Approximate values from a learned model for possibly hypothetical materials (not first-principles results):

With ML-r2SCAN+rVV10, we obtain for amorphous Hf39In32Mg29 oxide (remark: a learned potential made the glass) a density of 7.20 g/cm³.
With ML-r2SCAN meta-GGA, we obtain for orthorhombic KTiTaO5 (space group Pnma) (remark: without LO-TO splitting) a highest zone-center phonon of 979 cm-1.
Calculations on Ba5Hf4Zr6Ni45 (space group Pmma) with ML-r2SCAN meta-GGA yield a plasma frequency of 2.09 eV.
Calculations on a largely disordered Au3Al gate electrode on a-Al2O3, with 2 interfacial O atoms per nm² with ML-r2SCAN meta-GGA (remark: a learned potential made the glass) yield a unrelaxed work of separation of 2.72 J/m².
Calculations on WSi2/AlGaAs2(001) with ML-r2SCAN meta-GGA yield an interface energy of 2.10 J/m².
Calculations on neodymium vacancy migration in monoclinic Nd5Mo2O12 (space group C2) (ion charge: 3, path: the easiest) with ML-r2SCAN+U on a learned potential's paths yield a migration barrier of 2.78 eV.
With ML-DD-RSH-CAM, we obtain for a vacant oxygen site (Vac_O) in orthorhombic Be2(BO3)(NO3) (space group Ama2) (remark: further charges may be stable) a transition level above valence band (0/-1) of 7.13 eV.
Calculations on a-Ag21Te50Se29 with ML-r2SCAN+rVV10 (remark: a learned potential made the glass) yield a formation energy of 0.05 eV/atom.